Surrogate-model predictions

ML-predicted r²SCAN+rVV10 predicts that tetragonal Ti$_5$Te$_4$ (110)/palmierite-type Sr$_3$V$_2$O$_8$ (01-12) (remark: this method failed a lab check: work of separation) has a work of separation of 0.84 J/m².
ML-predicted r²SCAN+rVV10 gives monoclinic NbSb$_2$ (10-1)/cubic Mo$_3$Ga (111) a work of separation of 2.52 J/m².
ML-predicted r²SCAN+rVV10 predicts that Sr (001) deposited on Ni$_2$B (112) (remark: this method has passed no lab check, and failed one on pairs that react) has a work of separation of 2.36 J/m².
ML-predicted r²SCAN+rVV10 predicts that monoclinic Cu$_2$GeSe$_3$ (010)/orthorhombic BaTiO$_3$ (100) has a work of separation of 0.58 J/m².
ML-predicted r²SCAN+rVV10 gives β-Ta$_2$N (0001)/bcc Mo (100) a work of separation of 5.56 J/m².
ML-predicted r²SCAN+rVV10 gives hexagonal YGa$_2$ (0001)/cubic C (111) (remark: this method failed a lab check: work of separation) a work of separation of 4.64 J/m².
ML-predicted r²SCAN+rVV10 gives cubic TbHg (110)/α-Pa (101) a work of separation of 2.87 J/m².
ML-predicted r²SCAN+rVV10 predicts that Pm-3m HfIr3(110) on I-42d AgInSe2(101) (remark: this method failed a lab check: work of separation) has a work of separation of 2.61 J/m².
ML-predicted r²SCAN+rVV10 gives α-Ti$_2$Se (100)/trigonal Nd$_2$O$_2$Se (0001) (remark: this method failed a lab check: work of separation) a work of separation of 1.61 J/m².
ML-predicted r²SCAN+rVV10 gives Fm-3m Co2MnGa(100) on F-43m HfPdSn(100) (remark: this method failed a lab check: work of separation) a work of separation of 3.47 J/m².
ML-predicted r²SCAN+rVV10 gives tetragonal Ta$_3$B$_2$ (100)/orthorhombic Pt$_2$Ge$_3$ (100) a work of separation of 5.74 J/m².
ML-predicted r²SCAN+rVV10 predicts that C49 ZrSi$_2$ (021)/fcc Co (100) has a work of separation of 3.92 J/m².
ML-predicted r²SCAN+rVV10 predicts that orthorhombic IrGe (011)/orthorhombic Pd$_2$B (010) has a work of separation of 2.31 J/m².
ML-predicted r²SCAN+rVV10 predicts that hexagonal Ni$_3$N (10-11)/tetragonal Sn (110) has a work of separation of 3.39 J/m².
ML-predicted r²SCAN+rVV10 gives NiAs-type RhTe (10-10)/tetragonal MnPd (101) a work of separation of 2.07 J/m².
ML-predicted r²SCAN+rVV10 predicts that K (110) deposited on Nb$_2$C (01−11) (remark: this method has passed no lab check, and failed one on pairs that react) has a work of separation of 0.9 J/m².